Diffusion of interstitial cadmium in Cd2 Mn1 O6 Ti1 [R-3] (ion charge: 1, path: the easiest) was studied in ML-r²SCAN on a learned potential's paths, where its diffusion barrier equals 0.51 eV.

Within ML-HSE06 on a learned potential's paths, diffusion of interstitial thallium in Co4 Ga1 In1 Tl2 [I-42m] (ion charge: 1, path: the easiest) is found to have a diffusion barrier of 0.29 eV.

B migration by the vacancy mechanism in MoB [I41/amd] (path: the easiest) was studied in ML-r²SCAN on a learned potential's paths, where its diffusion barrier equals 1.08 eV.

Within ML-r²SCAN on a learned potential's paths, Sr migration by the vacancy mechanism in Ba2SrWN4 [Fddd] (charge: 2, path: the easiest) is found to have a diffusion barrier of 2.21 eV.